Surrogate-model predictions

According to ML-estimated r²SCAN+rVV10, Fm-3m Ag(100) on R-3m RbDyS2(0001) (remark: this method failed a lab check: work of separation) has a W$_{sep}$ of 0.3 J m⁻².
According to ML-estimated r²SCAN+rVV10, ThN(100) [Fm$\bar{3}$m] on an InAs(110) [F$\bar{4}$3m] substrate (remark: this method failed a lab check: work of separation) has a W$_{sep}$ of 1.52 J m⁻².
At the ML-estimated r²SCAN+rVV10 level, Nb$_{5}$Se$_{4}$(100) [I4/m] on a Bi(01$\bar{1}$2) [R$\bar{3}$m] substrate shows a W$_{sep}$ of 0.57 J m⁻².
According to ML-estimated r²SCAN+rVV10, Zr$_{5}$Al$_{3}$C(0001) [P6$_{3}$/mcm] on a Tc(0001) [P6$_{3}$/mmc] substrate has a W$_{sep}$ of 4.21 J m⁻².
At the ML-estimated r²SCAN+rVV10 level, La(111) on C(111) (diamond structure) (remark: this method failed its lab check) shows a W$_{sep}$ of 1.81 J m⁻².
At the ML-estimated r²SCAN+rVV10 level, Ta$_{5}$Si$_{3}$(110) [I4/mcm] on a Mg$_{2}$V$_{2}$O$_{7}$(001) [P$\bar{1}$] substrate (remark: this method failed a lab check: work of separation) shows a W$_{sep}$ of 2.12 J m⁻².
At the ML-estimated r²SCAN+rVV10 level, AgMg(110) bonded to C(111) (diamond structure) (remark: this method failed its lab check) shows a W$_{sep}$ of 1.01 J m⁻².
At the ML-estimated r²SCAN+rVV10 level, LaAlO$_{3}$(110) [Pm$\bar{3}$m] on an AlP(110) [F$\bar{4}$3m] substrate shows a W$_{sep}$ of 2.15 J m⁻².
At the ML-estimated r²SCAN+rVV10 level, Cu$_{3}$Au(111) bonded to Pd$_{2}$Si(11$\bar{2}$1) (Fe2P type) (remark: this method has passed no lab check, and failed one on pairs that react) shows a W$_{sep}$ of 2.81 J m⁻².
At the ML-estimated r²SCAN+rVV10 level, TiIr$_{3}$(100) [Pm$\bar{3}$m] on a Ti(10$\bar{1}$0) [P6$_{3}$/mmc] substrate shows a W$_{sep}$ of 6.26 J m⁻².
At the ML-estimated r²SCAN+rVV10 level, TiPtSn(110) [F$\bar{4}$3m] on a SnSe(010) [Cmcm] substrate shows a W$_{sep}$ of 1.51 J m⁻².
According to ML-estimated r²SCAN+rVV10, P63/mmc Dy(0001) on P63/mmc MnTe(10-10) (remark: this method failed a lab check: work of separation) has a W$_{sep}$ of 1.73 J m⁻².